Machine-learning estimates, not calculations

ML-r2SCAN+rVV10 gives P6_3/mmc CuAlO2(10-10) with a Pnma GeS(100) overlayer a work of separation of 0.41 J/m².

ML-r2SCAN+rVV10 gives Cmce P(010) with a Fm-3m RbCl(100) overlayer a work of separation of 0.24 J/m².

ML-r2SCAN+rVV10 predicts that Fm-3m Mg2Ge(111) on R-3m RbHoS2(0001) has a work of separation of 0.23 J/m².

ML-r2SCAN+rVV10 predicts that I4_1/amd YSi2(103) with a Pm-3m NbRh3(100) overlayer has a work of separation of 4.97 J/m².